Approximate values: calculated results with some random noise added.

With the approximate PBE0 functional, the charge-state transition level (+/2+) referenced to the VBM for Hf on Y's site next to a vacancy of O in cubic Y2O3 (Ia-3) works out to 4.5 eV.
System: the (Y_Al + O_N) complex in aluminum nitride (AlN); functional: approximate PBE0; charge-state transition level (-/+) referenced to the VBM: about 5.93 eV.
In this work, the charge-state transition level (2-/0) referenced to the VBM for the (Ge_La + F_O) complex in hexagonal lanthanum oxide (P-3m1) (remark: the host may rearrange around F_O–Ge_La(-2)) at the approximate HSE06 level is 4.70 eV.
We report the approximate PBE0 charge-state transition level (0/+) referenced to the VBM for the (N_i + Si_Al) complex in aluminum nitride (AlN) as about 2.3 eV.
The charge-state transition level (+/3+) referenced to the VBM obtained with approximate r2SCAN for the (V_O + N_O) complex in m-hafnium oxide is 0.6 eV.
In approximate r2SCAN, the charge-state transition level (-/0) referenced to the VBM associated with the (Si_Zr + Sc_Zr) complex in m-zirconia is -0.1 eV.
In the case of B on Si's site next to C on Si's site in beta-Si3N4 (P63/m) (remark: some electrons of B_Si–C_Si(-4) may be the host's own; B_Si–C_Si(-4) may not be converged), the charge-state transition level (4-/3-) referenced to the VBM from approximate PBE0 is 6.0 eV.
The approximate r2SCAN prediction for the charge-state transition level (-/0) referenced to the VBM of Be on C's site next to interstitial H in C (Fd-3m) is 1.0 eV.
The charge-state transition level (-/+) referenced to the VBM for Si on In's site next to interstitial O in bixbyite In2O3 (Ia-3), according to approximate r2SCAN, is about 2.0 eV.
For S on Si's site next to interstitial O in diamond cubic Si (Fd-3m), the charge-state transition level (0/+) referenced to the VBM at the approximate r2SCAN level of theory is 0.06 eV.
The approximate PBE0 result for the charge-state transition level (0/+) referenced to the VBM of Be on B's site next to N on B's site in h-BN (P63/mmc) is about 1.64 eV.
For La on Ca's site next to La on Ca's site in CaF2 (Fm-3m), approximate r2SCAN gives the charge-state transition level (+/2+) referenced to the VBM as 6.90 eV.
The approximate r2SCAN charge-state transition level (2+/3+) referenced to the VBM for the (N_O + Mg_Al) complex in rhombohedral lanthanum aluminate (R-3c) is 0.7 eV.
Within approximate r2SCAN, the charge-state transition level (3-/-) referenced to the VBM for Ga on Hf's site next to Si on Hf's site in HfZrO4 (Pc, an ordered alloy) (remark: some electrons of Ga_Hf–Si_Hf(-3) may be the host's own) comes to about 4.8 eV.
